Surrogate-model predictions

| crystal | functional | remark | work of separation [J/m²] |
|---|---|---|---|
| ditantalum nitride (11-2-1) on a LaRu2(111) substrate | ML-estimated r2SCAN+rVV10 | - | 2.98 |
| P-6m2 NbN(10-10) on Fm-3m K2Te(111) | ML-estimated r2SCAN+rVV10 | this method failed a lab check: work of separation | 0.41 |
| MgAu(111) on a RbO(011) substrate | ML-estimated r2SCAN+rVV10 | this method failed a lab check: work of separation | 0.45 |
| Sc5Ge3(10-10) on an Al5C3N(0001) substrate | ML-estimated r2SCAN+rVV10 | this method failed a lab check: work of separation | 1.69 |
| P63/mmc PtSb(10-10) on R-3m Y2C(0001) | ML-estimated r2SCAN+rVV10 | - | 2.3 |
| yttrium sesquicarbide (100) on a dititanium carbide (100) substrate | ML-estimated r2SCAN+rVV10 | - | 2.37 |
| palladium monogermanide (011) on a Nb3Au(100) substrate | ML-estimated r2SCAN+rVV10 | - | 3.18 |
| copper(100) on a SrGa4(101) substrate | ML-estimated r2SCAN+rVV10 | - | 2.49 |
| V2GaC(0001) on a ruthenium(10-11) substrate | ML-estimated r2SCAN+rVV10 | - | 6.29 |
| Pm-3m LaAlO3(100) on P4/nmm BiOF(001) | ML-estimated r2SCAN+rVV10 | - | 1.81 |
| vanadium aluminum carbide (0001) on a LaAsTe(101) substrate | ML-estimated r2SCAN+rVV10 | this method failed a lab check: work of separation | 2.3 |
| tantalum(110) deposited on B-terminated ditantalum boride (001) | ML-estimated r2SCAN+rVV10 | this method has passed no lab check, and failed one on pairs that react | 5.44 |
| CuAu(101) deposited on calcium molybdate (001) | ML-estimated r2SCAN+rVV10 | this method failed a lab check: a work of adhesion's change between two substrates | 0.52 |
| diplatinum silicide (101) on a bismuth tetratitanate (201) substrate | ML-estimated r2SCAN+rVV10 | this method failed a lab check: work of separation | 0.88 |
| NbGa3(101) on a hexagonal boron nitride (0001) substrate | ML-estimated r2SCAN+rVV10 | this method failed a lab check: work of separation | 0.33 |
| Ni3Sn4(20-1) on a zirconium molybdate (20-1) substrate | ML-estimated r2SCAN+rVV10 | this method failed a lab check: work of separation | 0.71 |